* ScZrZnGa (space group No. 216): ML-r²SCAN imaginary permittivity ε″ at 633 nm 24.6
* Ta4Nb7C3SeO21 (space group No. 69): ML-r²SCAN imaginary permittivity ε″ at 633 nm 3.1
* Hf4Ru3Au (space group No. 47): ML-r²SCAN imaginary permittivity ε″ at 633 nm 18.7
* HfZr2Ag (space group No. 139): ML-r²SCAN imaginary permittivity ε″ at 633 nm 23.8
* Sr2NiPt3Mg4 (space group No. 129): ML-r²SCAN+rVV10 imaginary permittivity ε″ at 633 nm 16.1
* Ti2Zn17 (space group No. 166): ML-r²SCAN imaginary permittivity ε″ at 633 nm 24.6
* Ho4PdNb3 (space group No. 123): ML-r²SCAN imaginary permittivity ε″ at 633 nm 18.2
* Y2PtAuC (space group P4/mmm): ML-r²SCAN imaginary permittivity ε″ at 633 nm 10.6
* Ta9Mn2Al3V3 (space group No. 43): ML-r²SCAN imaginary permittivity ε″ at 633 nm 27.1
* Sn4SbAsS2 (space group P-4b2): ML-r²SCAN+rVV10 imaginary permittivity ε″ at 633 nm 29.9
* LaNb2O6 (space group No. 12): ML-r²SCAN imaginary permittivity ε″ at 633 nm 1.2
* Y3Ag7Ga4 (space group No. 12): ML-r²SCAN imaginary permittivity ε″ at 633 nm 15.2